compound, functional, remark, n-type Schottky barrier [eV]
ZrN (100) (Fm3̄m) contact to GeTe (111) (Fm3̄m), ML-r2SCAN+rVV10 with HSE06 band edges, this method failed a lab check, 0.03
InTe (111) (Fm3̄m) contact to LiNbO₃ (112̄0) (R3c), ML-r2SCAN+rVV10 with HSE06 band edges, this method failed a lab check, 0.59
Ag (111) (Fm3̄m) contact to GaSb (110) (F4̄3m), ML-r2SCAN+rVV10 with HSE06 band edges, this method failed a lab check, 0.51
Fm-3m Ir(100) on Pnma LaYO3(110), ML-r2SCAN+rVV10 with HSE06 band edges, this method failed a lab check, 3.58
RuO₂ (100) (P4₂/mnm) contact to MgO (100) (Fm3̄m), ML-r2SCAN+rVV10 with HSE06 band edges, this method failed a lab check, 4.58
RhTe (101̄1) (P6₃/mmc) contact to MgTe (112̄0) (P6₃mc), ML-r2SCAN+rVV10 with HSE06 band edges, this method failed a lab check, 1.72
NbN (101̄0) (P6̄m2) contact to Bi₁₂SiO₂₀ (110) (I23), ML-r2SCAN+rVV10 with HSE06 band edges, this method failed a lab check, 1.91
MoTe₂ (001) (P2₁/m) contact to In₆WO₁₂ (123̄1̄) (R3̄), ML-r2SCAN+rVV10 with HSE06 band edges, this method failed a lab check, 0.85
Co₂MnSi (110) (Fm3̄m) contact to ZrO₂ (111̄) (P2₁/c), ML-r2SCAN+rVV10 with HSE06 band edges, this method failed a lab check, 1.61
Ti (101̄1) (P6₃/mmc) contact to ScSe (0001) (R3m), ML-r2SCAN+rVV10 with HSE06 band edges, this method failed a lab check, 0.59
NdCd (100) (Pm3̄m) contact to BAsO₄ (100) (I4̄), ML-r2SCAN+rVV10 with HSE06 band edges, this method failed a lab check; 4f levels left out, 1.40
Ni₃S₂ (011̄2) (R32) contact to Al₂O₃ (0001) (R3̄c), ML-r2SCAN+rVV10 with HSE06 band edges, this method failed a lab check, 5.07